ML-r2SCAN predicts that CaMg2 on InAs(110) has a γ_int of -1.34 J/m2.
ML-r2SCAN gives the NbIr3/InP(110) interface a γ_int of 1.05 J/m2.
ML-r2SCAN gives the VP/InAlAs2(110) interface a γ_int of 1.51 J/m2.
ML-r2SCAN gives the TiIr3/Si(110) interface, with interfacial Li a γ_int of -0.38 J/m2.
ML-r2SCAN predicts that the Ta2Si/ZnS(001) interface has a γ_int of 1.14 J/m2.
ML-r2SCAN predicts that the Sc2Pt/Si(110) interface has a γ_int of 0.13 J/m2.
ML-r2SCAN gives ErAu2 on F-terminated diamond(111) a γ_int of -4.95 J/m2.
ML-r2SCAN predicts that ScNi2Ga on BeTe(110) has a γ_int of -0.05 J/m2.
ML-r2SCAN gives the ZrVSi/α-Ga2O3(11-20) interface a γ_int of -3.23 J/m2.
ML-r2SCAN gives the ZrB12/Ge(100) interface a γ_int of 1.51 J/m2.
ML-r2SCAN gives the NbSi2/BAs(110) interface a γ_int of 1.72 J/m2.
ML-r2SCAN gives the Tl/Ge(100) interface a γ_int of 0.69 J/m2.
ML-r2SCAN gives the RhO2/ZnSe(110) interface a γ_int of -0.53 J/m2.
ML-r2SCAN predicts that the Pd2Ge/ZnSe(001) interface has a γ_int of 1.18 J/m2.
ML-r2SCAN predicts that the Zr5Pb3/ZnTe(110) interface has a γ_int of 0.11 J/m2.
ML-r2SCAN gives the Sn4As3/ZnO(0001) interface a γ_int of 0.88 J/m2.
ML-r2SCAN gives the Ti2In5/Si(100) interface, with interfacial Sr a γ_int of 0.72 J/m2.
ML-r2SCAN predicts that Au2Bi on GaN(000-1) has a γ_int of 1.07 J/m2.
ML-r2SCAN gives the YB2/Cd2SeTe(001) interface a γ_int of -0.13 J/m2.
ML-r2SCAN predicts that the Cr3Si/Ga2AsP(110) interface has a γ_int of 2.00 J/m2.
ML-r2SCAN predicts that BePd on CdTe(001) has a γ_int of 0.84 J/m2.
ML-r2SCAN gives the TaAl3/Si(100) interface a γ_int of 1.25 J/m2.
ML-r2SCAN predicts that the TiPdGe/Si(100) interface has a γ_int of 0.63 J/m2.
ML-r2SCAN gives ScPt on AlGaN2(000-1) a γ_int of 0.61 J/m2.